README: all listed values are machine-learned estimates of what the stated method would give and should not be cited as calculations or measurements. Some random noise has been added.

Next is WSe₂ monolayer containing the Se vacancy and a single Ti atom replacing W as nearest neighbours, where surrogate HSE06 puts the association energy (energy released on pairing, with all species neutral) at about 0.9 eV.
The table lists the surrogate HSE06 binding energy (energy cost of separating the pair) for neutral pair from neutral constituents for a pair made of substitutional Ta on the Si site and a Si vacancy in β-trisilicon tetranitride as about 5.10 eV.
The entry for the (Re_Al + Cr_Al) complex in AlAs records the surrogate HSE06 binding energy of the complex for neutral pair from neutral constituents (energy released on pairing) as 0.4 eV.
The surrogate HSE06 number for the binding energy E_b (neutral defects, isolated defects minus complex) of the Sn–W complex (SnMo–WMo) in 2H-MoS2 (P63/mmc, no. 194) is 0.7 eV.
Next is a C-for-Zn substitution next to an interstitial Ru atom in wurtzite zinc oxide (P63mc, No. 186), where surrogate HSE06 puts the complex binding energy (neutral defects, energy released on pairing) at 3.56 eV.
The binding energy (positive if they attract) (between neutral defects) that surrogate HSE06 assigns to Sb on the O site paired with vanadium on the Sn site in α-tin monoxide is 0.8 eV.
The surrogate HSE06 data give the binding energy (positive if they attract) (between neutral defects) for the Li_{i}–F_{C} pair in 3C-silicon carbide (F-43m) as 1.3 eV.
With surrogate HSE06, the binding energy (positive if they attract) (between neutral defects) for sodium at the gallium position neighboring antimony at the arsenic position (NaGa–SbAs) in gallium arsenide GaAs is 0.3 eV.
The surrogate HSE06 prediction for the binding energy (positive if they attract) (between neutral defects) of interstitial Mn next to interstitial Zr in anatase TiO2 (I41/amd) is about 0.02 eV.
If you need the binding energy of the complex (positive if bound) for neutral defects for the As–Hf complex (As_N–Hf_i) in alpha-gallium(III) nitride, surrogate HSE06 gives 0.56 eV.
Density functional theory with surrogate HSE06 puts the binding energy for neutral defects (positive if bound) for the (C(Ga) + C(i)) complex in monoclinic gallium oxide at 2.2 eV.
In this work, the binding energy Eb for neutral pair from neutral constituents (positive means attraction) for a vacancy of Se next to Ni on W's site in 2H-WSe2 (P63/mmc) at the surrogate HSE06 level is 1.72 eV.
The binding energy (neutral pair from neutral constituents, energy cost of separating the pair) obtained with surrogate HSE06 for the O interstitial paired with Cl incorporated on the Te sublattice in zinc-blende ZnTe is 1.7 eV.
Surrogate HSE06 predicts the E_b (neutral pair from neutral constituents, energy released on pairing) for a vacant In site adjacent to a Cu substitutional on In in ZB InP to be 0.0 eV.
The short answer is that the surrogate HSE06 binding energy (positive if they attract) (between neutral defects) for C incorporated on the F sublattice adjacent to Ba incorporated on the Ca sublattice (C$_{\mathrm{F}}$–Ba$_{\mathrm{Ca}}$) in cubic CaF$_2$ is -0.2 eV.
